ML estimates for possibly hypothetical materials (not simulated directly):

compound & symmetry & system & theory & remark & result \\
\hline
V₃Ru & Pm3̄n, #223 & - & ML-r²SCAN & - & mean linear thermal expansion at 300 K 6.1 ppm/K \\
(NH4)2HAsO4 & P21/c & - & ML-r²SCAN & - & electron effective mass 0.57 m_e \\
HfTa/a-ZrO₂ interface & - & - & ML-r²SCAN & a learned potential made the glass; this method failed a lab check & effective work function 3.75 eV \\
Li₄HoMgCd₃P₅ & I4mm, #107 & - & ML-r²SCAN & - & shear modulus 41.7 GPa \\
SmGaO₃ & R3̄c, #167 & point defect Si(Ga), in the growth that favours it most & ML-r2SCAN with HSE06 band edges & further charges may be stable & formation energy with Fermi level in mid gap 0.40 eV \\
InNb/a-HfO₂ interface, interfacial oxygen 2 nm⁻² & - & - & ML-r²SCAN & a learned potential made the glass; this method failed a lab check & effective work function 4.27 eV \\
amorphous Cu80La16Ni4 & - & - & ML-r²SCAN & a learned potential made the glass; the modulus is about 15% above a fully relaxed glass's & Young's modulus 63 GPa \\
Ba₃Ge₂As₄ & P2₁/c, #14 & - & ML-HSE & - & predicted band gap 1.24 eV \\
Y₆Mg₂B₃HIr₉ & P2₁/m, #11 & - & ML-r²SCAN & - & shear modulus 70 GPa \\
PtSi/ZnO(0001̄) Schottky junction & - & - & ML-r²SCAN & - & interface energy -0.33 J/m² \\
amorphous Al64Si32Y4 oxide & - & - & ML-HSE & a learned potential made the glass & predicted gap with tail states 5.54 eV \\
La₆Ir₃Pt & R3, #146 & point defect V(Ir)⁰, Ir-rich & ML-r²SCAN & - & formation energy 1.71 eV \\